Formula; Space group; Method; Fröhlich polaron constant α of conduction electrons
AsO₂I; Cc, #9; ML-DFT-r2SCAN; 1.80
Y4Bi7Br7O12; P-62m; ML-r²SCAN+rVV10 and r²SCAN; 2.21